# ML estimates for materials that may not exist

Formula & Space group & Functional & Remark & Result \\
\hline
β-Al0.75Ga1.25O3/β-AlGaO3 on β-Al0.25Ga1.75O3(010) & - & an ML model of a dielectric-dependent hybrid + spin-orbit coupling & this method failed a lab check & electron barrier from the first layer into the second layer 0.3 eV \\
BaHCl(001)/Ba2MgWO6(100) junction & - & ML-r2SCAN+rVV10 with HSE06 band edges & - & hole barrier from the film into the substrate 0.9 eV \\
Li3TiV3O12 & Cm & ML-HSE06, on the structure from r2SCAN & - & electronic contribution to the dielectric constant 3.7 \\
Ba2CdSeS2 & Cmcm & ML-r²SCAN & - & electronic contribution to the dielectric constant from r2SCAN 5.1 \\